{"formula": "strontium iron niobate", "sg": "P21/c, #14", "xc": "ML-r²SCAN+U", "remark": "without LO-TO splitting", "highest zone-center phonon frequency [cm⁻¹]": 827}
{"formula": "AgB2AuI6Br4", "sg": "P21, #4", "xc": "ML-r²SCAN+D4", "remark": "without LO-TO splitting", "highest zone-center phonon frequency [cm⁻¹]": 723}
{"formula": "Sr9WSe2O27", "sg": "C2/m", "xc": "ML-r²SCAN+U+rVV10", "remark": "without LO-TO splitting", "highest zone-center phonon frequency [cm⁻¹]": 950}
{"formula": "NbCd3", "sg": "Pm-3m", "xc": "ML-r²SCAN", "remark": "without LO-TO splitting", "highest zone-center phonon frequency [cm⁻¹]": 190}
{"formula": "caesium oxide", "sg": "Fm-3m, #225", "xc": "ML-r²SCAN+rVV10", "remark": "without LO-TO splitting", "highest zone-center phonon frequency [cm⁻¹]": 194}
{"formula": "C14H10ClNO3S", "sg": "P-1, #2", "xc": "ML-r²SCAN", "remark": "without LO-TO splitting", "highest zone-center phonon frequency [cm⁻¹]": 3148}
{"formula": "MgV4O4(PO4)4", "sg": "P-1, #2", "xc": "ML-r²SCAN+U", "remark": "without LO-TO splitting", "highest zone-center phonon frequency [cm⁻¹]": 1193}
{"formula": "Rb2SrCdF6", "sg": "Fm-3m, #225", "xc": "ML-r²SCAN", "remark": "without LO-TO splitting", "highest zone-center phonon frequency [cm⁻¹]": 477}
{"formula": "Rb2Ti3O6(O2)", "sg": "C2/m", "xc": "ML-HSE", "remark": "without LO-TO splitting", "highest zone-center phonon frequency [cm⁻¹]": 840}
{"formula": "Li2Ti4O9", "sg": "C2/m", "xc": "ML-r²SCAN", "remark": "without LO-TO splitting", "highest zone-center phonon frequency [cm⁻¹]": 925}
{"formula": "Sb2TeS2", "sg": "R-3m, #166", "xc": "ML-r²SCAN+rVV10", "remark": "without LO-TO splitting", "highest zone-center phonon frequency [cm⁻¹]": 257}
{"formula": "Al3ZnPS8", "sg": "P21212, #18", "xc": "ML-r²SCAN", "remark": "without LO-TO splitting", "highest zone-center phonon frequency [cm⁻¹]": 569}
{"formula": "Na4HfCdSn2S9", "sg": "P1, #1", "xc": "ML-r²SCAN", "remark": "without LO-TO splitting", "highest zone-center phonon frequency [cm⁻¹]": 374}
{"formula": "K4(SO4)Sn", "sg": "P213, #198", "xc": "ML-r²SCAN", "remark": "without LO-TO splitting", "highest zone-center phonon frequency [cm⁻¹]": 873}
{"formula": "SrNb4VO12", "sg": "P1", "xc": "ML-r²SCAN", "remark": "without LO-TO splitting", "highest zone-center phonon frequency [cm⁻¹]": 863}
{"formula": "Ca2BiZrO6", "sg": "R3, #146", "xc": "ML-r²SCAN", "remark": "without LO-TO splitting", "highest zone-center phonon frequency [cm⁻¹]": 639}